Estimated by a model fitted to DFT

estimated r2SCAN+rVV10 gives a film of MnPt (110) on SrTiO3 (110) (remark: this method failed a lab check: work of separation) a separation work of 1.37 J/m2.